Rough figures, taken from calculations and perturbed at random.

For diffusion of silver-site tungsten via silver vacancies in fcc Ag (Fm-3m, cubic) (remark: The lowest form has the vacancy as far from the guest as the definition allows, so they may repel, and be kept together only by the definition), approximate DFT (r2SCAN) gives the Q_d as about 1.53 eV.
Based on approximate DFT (r2SCAN), the 3D migration energy barrier E_m for diffusion of ruthenium-site niobium via ruthenium vacancies in hcp Ru (P63/mmc, hexagonal) is estimated at about 2.96 eV.
As for a HfSSe/SnS van der Waals heterostructure (remark: this method failed a lab check: barrier for holes), the band offset VBM(SnS) − VBM(HfSSe) with approximate r2SCAN+rVV10 with HSE06 band edges comes out at about 0.54 eV.
Modelling hydrogen hopping between interstitial positions in zinc-blende GaAs (F-43m, cubic, singly negative) with approximate hybrid DFT (HSE06), one finds that the 3D migration energy barrier E_m is 1.02 eV.
Our approximate hybrid DFT (HSE06) estimate of the (0/+1) donor level below the conduction band for Mn on Ga's site next to P on N's site in wurtzite GaN (P63mc) is 1.84 eV.
Here the band offset VBM(GaSb) − VBM(NaAlF4) for F-43m GaSb(110) on Cmcm NaAlF4(010) is given by approximate r2SCAN+rVV10 with HSE06 band edges as about 4.88 eV.
Turning to C in place of N at the interface of In0.25Ga0.75N on GaN(0001) (2.85×10¹⁴ per cm²), the approximate DFT (r2SCAN) segregation energy E_seg from the GaN interior amounts to about -0.22 eV.
If you need the band offset VBM(AgLaOS) − VBM(Ga2AsP) for AgLaOS (001) on Ga2AsP (100) [zincblende (110)], approximate r2SCAN+rVV10 with HSE06 band edges gives about -0.77 eV.
For cubic GaN (110) on InGaO3 (10-12), we find the approximate r2SCAN+rVV10 with HSE06 band edges band offset CBM(GaN) − CBM(InGaO3) to be about 0.63 eV.
The approximate HSE06 + spin-orbit coupling functional places the electron SBH shift for Ga for Si in plane 3 (site 1, with 4 Si as neighbours) at a contact of amorphous Ti0.62(Si,Ge)0.38 on Si0.5Ge0.5, sample 3 at 0.33 eV.
The approximate DFT (r2SCAN) number for the change in ΔE_v and ΔE_c (Si0.75Ge0.25 − Si) of N incorporated on Ge or Si sites at the boundary between the Si0.75Ge0.25 layer and the underlying Si(110) (1.19×10¹⁴ atoms/cm²) (remark: another sort of site lies lower; the alloy is an ordered stand-in) is about -0.02 eV.
